{"formula": "CaAg2SiSe4", "sg": "I222", "xc": "ML-r2SCAN and r2SCAN+rVV10", "high-frequency dielectric constant": 7.18}
{"formula": "Bi(HSeO3)(SeO3)", "sg": "Cc", "xc": "ML-HSE06", "high-frequency dielectric constant": 3.60}
{"formula": "LiAs3O8", "sg": "C2/m", "xc": "ML-r²SCAN", "high-frequency dielectric constant": 3.86}
{"formula": "lead(IV) sulfide", "sg": "R-3m", "xc": "ML-HSE06", "high-frequency dielectric constant": 8.6}
{"formula": "Ca3Zr3Al2Bi6Te3S18", "sg": "P2_1/c", "xc": "ML-r²SCAN", "ε_elec from r2SCAN": 9.1}
{"formula": "Mg3MoN4", "sg": "Fmm2", "xc": "ML-r²SCAN", "ε_elec from r2SCAN": 6.14}
{"formula": "SrMgGe3N6", "sg": "C2/m", "xc": "ML-r2SCAN and HSE06", "high-frequency dielectric constant": 4.67}
{"formula": "Lu3AlS6", "sg": "Ia-3", "xc": "ML-r²SCAN", "ε_elec from r2SCAN": 5.97}
{"formula": "Cd2BeSe3", "sg": "Cc", "xc": "ML-r²SCAN", "ε_elec from r2SCAN": 6.28}
{"formula": "SrTaP2H4Cl3O5", "sg": "C2", "xc": "ML-r2SCAN and r2SCAN+rVV10", "high-frequency dielectric constant": 2.91}
{"formula": "calcium tetraborate", "sg": "Pnma", "xc": "ML-HSE06", "high-frequency dielectric constant": 2.95}
{"formula": "strontium hexahydroxocuprate(II)", "sg": "P2_1/c", "xc": "ML-r2SCAN and HSE06", "high-frequency dielectric constant": 2.91}
{"formula": "Zr2FeNiP2", "sg": "R3m", "xc": "ML-HSE06", "high-frequency dielectric constant": 17.7}
{"formula": "LuScNbVF14", "sg": "C222", "xc": "ML-r2SCAN and r2SCAN+rVV10", "high-frequency dielectric constant": 2.40}
{"formula": "Zn3In2Ru3C3O18", "sg": "Cmcm", "xc": "ML-HSE06", "high-frequency dielectric constant": 4.61}
{"formula": "FrMgTlTeSe", "sg": "R-3m", "xc": "ML-r²SCAN", "ε_elec from r2SCAN": 5.60}